## K4SiSnAu4S8 (space group P-4m2)
ML-r2SCAN+rVV10 results
E_f: -0.81 eV per atom

## CsGaP2 (space group P21/c)
ML-G0W0 with spin-orbit coupling results
estimated VBM–CBM gap: 2.48 eV

## Sc2RhIn(110) slab (space group P4/mmm)
an ML model of the study of adsorption in HSE06+D4 (starting from r2SCAN's structures) results
energy change on oxygen adsorption using the HSE06 hybrid functional with Grimme's D4 dispersion: -2.66 eV

## BaCaAuAs3 (space group Cmcm)
ML-r2SCAN+rVV10 results
E_f: -0.91 eV per atom

## Ba3AuBi3 (space group Imm2)
ML-r2SCAN+rVV10 results
estimated VBM–CBM gap: 0.00 eV

## melt-quenched amorphous gallium yttrium aluminum oxynitride (Y/(Ga+Y+Al) = 0.18, Al/(Ga+Y+Al) = 0.14, N/(N+O) = 0.65)
ML-r2SCAN+rVV10 results
remark: a learned potential made the glass
elastic modulus (E): 138 GPa

## CdAuF6 (space group Fdd2)
ML-r2SCAN+U results
effective mass of a hole (m*_h): 9.3 m0

## Sr2Ca3Sn5F30 (space group C2)
ML-DD-r2SCANH with spin-orbit coupling results
estimated VBM–CBM gap: 10.94 eV